Surrogate-model predictions

surrogate r2SCAN+rVV10 gives Pm-3m Sr3SnO (100)/P4/mmm TiAlN2 (110) [rock salt (100)] a work of separation of 0.96 J/m^2.
surrogate r2SCAN+rVV10 predicts that Fm-3m Cu (110)/Fm-3m Tl2PtCl6 (110) (remark: this method failed a lab check: work of separation) has a work of separation of 1.37 J/m^2.
surrogate r2SCAN+rVV10 predicts that Fm-3m NaBr (100)/Pm-3m TlCl (110) has a work of separation of 0.25 J/m^2.
surrogate r2SCAN+rVV10 gives P-43n Ag3PO4 (110)/F-43m ZnTe (110) a work of separation of 0.78 J/m^2.
surrogate r2SCAN+rVV10 gives F-43m YPtSb (100)/R-3m LiRhO2 (10-14) a work of separation of 1.85 J/m^2.
surrogate r2SCAN+rVV10 gives P4/nmm ZrSiS (001)/Fm-3m AcH2 (111) a work of separation of 1.34 J/m^2.
surrogate r2SCAN+rVV10 predicts that Cmc21 Sr2Nb2O7 (010)/P-3m1 SrMg2Sb2 (0001) has a work of separation of 0.96 J/m^2.
surrogate r2SCAN+rVV10 predicts that P4/nmm Ta2Se(001) on Fd-3m LaNi2(100) has a work of separation of 1.28 J/m^2.
surrogate r2SCAN+rVV10 predicts that a Cu (111)/CdF2 (110) (fluorite structure) stack (remark: this method failed a lab check: a work of adhesion's change between two substrates) has a work of separation of 1.05 J/m^2.
surrogate r2SCAN+rVV10 gives Fd-3m La2Zr2O7(110) on Pm-3m RbCaF3(110) a work of separation of 0.83 J/m^2.
surrogate r2SCAN+rVV10 predicts that Pm-3m TbHg (110)/P4/nmm ZrSiS (001) has a work of separation of 1.54 J/m^2.
surrogate r2SCAN+rVV10 predicts that a Ti (0001)/BaO (110) (rock salt structure) stack (remark: this method failed a lab check: a work of adhesion's change between two substrates) has a work of separation of 2.11 J/m^2.
surrogate r2SCAN+rVV10 gives P21/m Pt6Si5 (001)/Cmce LaOS (201) (remark: this method failed a lab check: work of separation) a work of separation of 1.22 J/m^2.
surrogate r2SCAN+rVV10 gives an Au (111)/Pd2Si (0001) (Fe2P structure) stack (remark: this method has passed no lab check, and failed one on pairs that react) a work of separation of 2.34 J/m^2.
surrogate r2SCAN+rVV10 gives P6/mmm ScB2 (10-11)/I4/mmm MoSi2 (001) a work of separation of 3.13 J/m^2.
surrogate r2SCAN+rVV10 gives I41/amd GdVO4(110) on P63/mmc K3Bi(0001) a work of separation of 0.85 J/m^2.
surrogate r2SCAN+rVV10 gives Y(0001) on Ca-ended CaTiO3(010) (orthorhombic perovskite structure) (remark: this method failed a lab check: a work of adhesion's change between two substrates) a work of separation of 1.46 J/m^2.
surrogate r2SCAN+rVV10 gives a Cu (111)/Bi2O3 (−101) (bismite structure) stack (remark: this method failed a lab check: a work of adhesion's change between two substrates) a work of separation of 0.87 J/m^2.
surrogate r2SCAN+rVV10 gives P-3m1 SiTe2(01-11) on I4/mmm K2UO4(001) (remark: this method failed a lab check: work of separation) a work of separation of 0.19 J/m^2.
surrogate r2SCAN+rVV10 predicts that a Pd (001)/B-terminated AlB2 (0001) (aluminium diboride structure) stack (remark: this method has passed no lab check, and failed one on pairs that react) has a work of separation of 3.69 J/m^2.
surrogate r2SCAN+rVV10 gives I-43m Pd16S7 (110)/I-42d ZnSnSb2 (110) (remark: this method failed a lab check: work of separation) a work of separation of 2.18 J/m^2.
surrogate r2SCAN+rVV10 gives Fm-3m MgS (100)/Fm-3m BaO (100) a work of separation of 0.42 J/m^2.
surrogate r2SCAN+rVV10 predicts that Fddd BaAu2P4 (011)/P63/mmc BaAgP (10-12) has a work of separation of 1.18 J/m^2.
surrogate r2SCAN+rVV10 gives Pnma PdSi(101) on I-42d AgGaSe2(101) (remark: this method failed a lab check: work of separation) a work of separation of 1.13 J/m^2.